Machine-learning estimates for real and hypothetical materials (not calculations):

We ran ML-r2SCAN+rVV10 on I4/mmm MoSi2(101) on P-3m1 HfTe2(0001) (remark: this method failed a lab check) and found that its work of separation is 0.51 J m⁻².